{"formula": "GaAs/GaAs0.8125P0.1875 on In0.375Al0.625As(001)", "xc": "ML-HSE06+SOC", "remark": "this method failed a lab check", "conduction band lineup (second layer measured from the first layer) [eV]": 0.11}
{"formula": "GaAsSb (Sb fraction 0.875)/In0.25Al0.75As0.1875Sb0.8125 interface, strained to InAs (001)", "xc": "ML-HSE06+SOC", "remark": "this method failed a lab check", "conduction band lineup (second layer measured from the first layer) [eV]": 0.58}